Q: What does ML-HSE06 hybrid DFT give for the (0001) surface of La2O2Te in P-3m1 (from the bulk band edges)?
A: The ionization potential (IP) is 4.09 eV.

Q: What does ML-r²SCAN+rVV10 and HSE06 give for Tl$_{6}$MnTe$_{4}$ in P6$_{3}$mc, no. 186?
A: The static dielectric constant ε$_{0}$ is 25.9.